A fitted model's guesses for materials that may not exist (not first-principles results)

## Al<sub>4</sub>HfGeB<sub>4</sub>O<sub>16</sub> (311) surface (space group Pbcn, no. 60), from the bulk band edges
ML-DFT-HSE06 results
ionisation energy: 9.12 eV

## WZnSe2S2 (space group P-6m2), Nb on W's site
ML-DFT-HSE06 results
remark: further charges may be stable
(0/-1) acceptor level above the valence band: 0.16 eV